orthorhombic Rh8Pd3Sr3 (Immm) / ML-r2SCAN / plasma frequency: 3.44 eV